Machine-learning estimates, not calculations

Pm-3m VIr3(100) on I4/mmm Bi2O2Se(101) / ML-estimated r2SCAN+rVV10 (remark: this method failed a lab check: work of separation) / work of separation 2.6 J/m^2
orthorhombic Ti$_{6}$Ge$_{5}$(110) grown on cubic MgAu(110) / ML-estimated r2SCAN+rVV10 / work of separation 2.2 J/m^2
Ba(110) on a diamond-structured C(001) substrate / ML-estimated r2SCAN+rVV10 (remark: this method failed its lab check) / work of separation 2.1 J/m^2
hcp Lu(0001) grown on rosiaite-type PbSb$_{2}$O$_{6}$(11$\bar{2}$0) / ML-estimated r2SCAN+rVV10 (remark: this method failed a lab check: work of separation) / work of separation 5.6 J/m^2